ML-DFT (r2SCAN) gives Sc in Co at 800 K a free energy of solute segregation to grain boundaries of -0.77 eV. ML-DFT (r2SCAN) predicts that the Cu(I) alloy at 850 K has a free energy of solute segregation to grain boundaries of -1.26 eV. ML-DFT (r2SCAN) predicts that the Pt(V) alloy at 600 K has a free energy of solute segregation to grain boundaries of 0.00 eV. ML-DFT (r2SCAN) gives the Rh(Pd) alloy at 400 K a free energy of solute segregation to grain boundaries of -0.25 eV. ML-DFT (r2SCAN) gives Fe in Ag at 550 K a free energy of solute segregation to grain boundaries of -0.10 eV. ML-DFT (r2SCAN) predicts that the W(Mg) alloy at 850 K has a free energy of solute segregation to grain boundaries of -0.73 eV. ML-DFT (r2SCAN) predicts that the Pt(Tc) alloy at 600 K has a free energy of solute segregation to grain boundaries of 0.01 eV.